Predictions of a model fitted to DFT.

Calculations on aluminum nitride (0001) covered by WIr with ML-r2SCAN with HSE06 band edges (remark: this method failed a lab check) yield a Schottky barrier height for electrons of 3.13 eV.
With ML-r2SCAN with HSE06 band edges, we obtain for gallium nitride (0001) covered by YAu (remark: this method failed a lab check) a Schottky barrier height for electrons of 1.12 eV.
With ML-r2SCAN with HSE06 band edges, we obtain for Gd on BeTe(001) (remark: this method failed a lab check; 4f levels left out) a Schottky barrier height for electrons of 1.00 eV.
With ML-r2SCAN with HSE06 band edges, we obtain for AlGaN2(0001) covered by Y3Ge5 (remark: this method failed a lab check) a Schottky barrier height for electrons of 1.69 eV.